Machine-learning estimates, not calculations

hexagonal Tc(10-10) with a tetragonal WB(001) overlayer; ML-predicted r2SCAN+rVV10; ideal work of separation: 5.4 J m-2
P-3m1 ThCu2P2(0001) on C2/c LaNbO4(22-1); ML-predicted r2SCAN+rVV10; ideal work of separation: 0.8 J m-2
Pm-3n W(111) on P-6m2 InSe(0001); ML-predicted r2SCAN+rVV10 (remark: this method failed a lab check: work of separation); ideal work of separation: 2.2 J m-2
tetragonal CdSnAs2(110) with a cubic RbCaF3(110) overlayer; ML-predicted r2SCAN+rVV10; ideal work of separation: 0.8 J m-2
Cmmm Nb5B6(010) on I41md NbP(101); ML-predicted r2SCAN+rVV10; ideal work of separation: 4.3 J m-2
P63/mmc Sr(0001) on Im-3m Fe(110); ML-predicted r2SCAN+rVV10; ideal work of separation: 2.2 J m-2
hexagonal Zr5Ge3(10-10) with a hexagonal Hf(0001) overlayer; ML-predicted r2SCAN+rVV10; ideal work of separation: 3.7 J m-2
hexagonal K3Bi(10-10) with a trigonal SrMg2Sb2(0001) overlayer; ML-predicted r2SCAN+rVV10; ideal work of separation: 0.5 J m-2